Values estimated by a neural network for materials that may not exist:

Calculations on tetragonal Ag$_2$BaGeS$_4$ (001) on top of monoclinic Ag$_2$SiS$_3$ (001) with ML-r2SCAN+rVV10 (remark: this method failed a lab check) yield a work of separation of 0.56 J/m^2.
With ML-r2SCAN with HSE06 band edges, we obtain for ZnO (10$\bar{1}$0) contacted by NbS (remark: this method failed a lab check) a Schottky barrier to the conduction band of 0.04 eV.
Calculations on a neutral F vacancy in Sn2IF3 [C2221] (F-rich) with ML-r2SCAN yield a defect formation enthalpy ΔH$_f$ of 4.82 eV.
Calculations on PbCo$_2$(HPO$_3$)$_3$ [P$\bar{1}$] with ML-r2SCAN+U yield an effective hole mass of 12.0 m₀.
Calculations on non-crystalline silicon scandium zirconium oxynitride (Sc/(Si+Sc+Zr) = 0.24, Zr/(Si+Sc+Zr) = 0.12, N/(N+O) = 0.55) with ML-r2SCAN+rVV10 (remark: a learned potential made the glass) yield a formation energy per atom of -2.14 eV atom⁻¹.
Calculations on ScZrB$_2$N [R3m] with ML-r2SCAN yield an ω$_p$ of 3.65 eV.
With ML-r2SCAN+rVV10, we obtain for K$_9$TaTe$_{12}$Pb$_2$ [P$\bar{1}$] an effective mass of electrons of 1.40 m₀.
Calculations on the Y (0001)–Ti-terminated 211 MAX-structured Ti$_2$AlC (0001) interface with ML-r2SCAN+rVV10 (remark: this method failed a lab check) yield a work of separation of 3.10 J/m^2.